A fitted model's guesses for possibly hypothetical materials.

compound & space group & case & method & remark & result \\
\hline
AlSbTi6 & Amm2 & - & ML-HSE06 & - & estimated band gap 0.0 eV \\
NiO3Se & P21/m & Cl dopant on an O site (ClO) & ML-r2SCAN+rVV10 with HSE06 band edges & further charges may be stable & (0/1+) defect level above the top of the valence band 2.4 eV \\
Mg3MoN4 & Pmn21 & H at an interstitial site (H_i), defect formation energy minimized over growth conditions & ML-r2SCAN with HSE06 band edges & further charges may be stable & formation energy (E_F = E_g/2) 1.3 eV \\
amorphous Ta61Hf39 oxide & - & - & ML-r2SCAN+rVV10 & a learned potential made the glass & Young's modulus of elasticity 109 GPa \\
AlHf2Ni2Sb & I-42d & - & ML-r2SCAN & - & static dielectric constant κ 24 \\
cubic cobalt disilicide (111) contact to orthorhombic cesium peroxide (011) & - & - & ML-r2SCAN+rVV10 with HSE06 band edges & this method failed a lab check & electron barrier height 2.5 eV \\
As2CaMgO7 & P-1 & - & ML-HSE06 & - & electronic dielectric constant 2.9 \\
Ga2O5Ti & Pnma & Ti self-interstitial (Ti_i), defect formation energy minimized over growth conditions & ML-r2SCAN with HSE06 band edges & further charges may be stable & formation energy (E_F = E_g/2) -1.2 eV \\
MnN6Zr5 & C2/m & - & ML-r2SCAN & - & Drude plasma energy ħΩ_p 4.1 eV \\
Al3La5Pt5Zn3 & Cccm & - & ML-r2SCAN & - & ΔH_f -1.0 eV atom⁻¹ \\
AgCaTe3Y & Cmcm & Al dopant on an Y site (AlY) & ML-r2SCAN+rVV10 with HSE06 band edges & further charges may be stable & (1-/0) defect level above the top of the valence band 1.2 eV \\
Na0.5K0.5TaO3/calcium stannate interface on Sr0.5Pb0.5Sn0.5Ti0.5O3(001) & - & - & an ML model of a dielectric-dependent hybrid + spin-orbit coupling & this method failed a lab check & valence band offset ΔE_v (positive if lower in CaSnO3) 0.6 eV \\
BeFNO3 & I212121 & missing N atom (VN) & ML-HSE06 & further charges may be stable & (0/1+) defect level above the top of the valence band 2.3 eV \\
monolayer phosphorene contacted by antimony(01-12) & - & - & ML-r2SCAN+rVV10 & - & W_ad (unrelaxed) 0.4 J m⁻² \\
AgGa4Mn3O12 & R32 & - & ML-r2SCAN+U & - & ΔH_f -1.9 eV atom⁻¹ \\
BeSiAsP & Cc & Si vacancy & ML-HSE06 & further charges may be stable & (0/1+) defect level above the top of the valence band 0.6 eV \\
CaLa3N & Pm-3m & neutral N vacancy, N-rich & ML-r2SCAN+rVV10 & - & formation enthalpy 3.8 eV \\
BiMo on top of a-HfSiO4 & - & - & ML-r2SCAN & a learned potential made the glass & W_sep (unrelaxed) 0.1 J m⁻² \\
MoS4W & Cmm2 & Mo self-interstitial (Mo_i) & ML-r2SCAN+rVV10 with HSE06 band edges & further charges may be stable & (0/1+) defect level above the top of the valence band 1.0 eV \\
cubic nickel(111) on cubic potassium fluoride (100), coincidence cell 2 & - & - & ML-r2SCAN+rVV10 & this method failed a lab check & ideal work of separation (W_sep) 0.4 J m⁻² \\
rhenium(0001) on a diamond-structured carbon(111) substrate & - & - & ML-r2SCAN+rVV10 with HSE06 band edges & - & electron barrier height 4.1 eV \\
amorphous Si0.47Y0.31Sr0.22O0.953N0.448 & - & - & ML-r2SCAN & a learned potential made the glass & estimated gap with tail states 3.3 eV \\
YZr3N4 & Cmmm & (401) surface & ML-r2SCAN & - & vacuum work function 1.8 eV \\
amorphous 62.6HfO2-27.5TiO2-6Ga2O3-3.8Ta2O5 (mol%) & - & - & ML-r2SCAN with HSE06's shift & a learned potential made the glass; this method failed a lab check & estimated Tauc gap 4.3 eV \\
amorphous 41Ga2O3·29.9In2O3·29.1ZnO & - & - & ML-r2SCAN & a learned potential made the glass & zero-frequency dielectric constant 13 \\
β-Ga0.75Al1.25O3/β-Al0.5In0.25Ga1.25O3 interface on β-AlGaO3(001) & - & - & an ML model of a dielectric-dependent hybrid + spin-orbit coupling & this method failed a lab check & valence band offset ΔE_v (positive if lower in β-Al0.5In0.25Ga1.25O3) -0.3 eV \\
F2O2Te & P21/c & - & ML-r2SCAN & - & estimated band gap 2.8 eV \\
Cmc21 Ca3Ti2O7(100) on Fm-3m CrN(100) & - & - & ML-r2SCAN+rVV10 with HSE06 band edges & - & valence band offset ΔE_v (positive if lower in CrN) -2.9 eV \\
platinum(001) on a strontium molybdate (001) substrate & - & - & ML-r2SCAN+rVV10 & this method failed a lab check & separation work 0.8 J m⁻² \\
Ba2GaMoO6 & P21/c & Ga–Mo exchange defect, charge: 0 & ML-r2SCAN+U & - & site-exchange energy for two neighboring atoms 0.5 eV \\
CCa3Mo4 & R-3m & - & ML-PBEsol & - & estimated band gap 0.0 eV \\
Y3MgZn2 & P4/mmm & - & ML-r2SCAN & - & ΔH_f -0.3 eV atom⁻¹ \\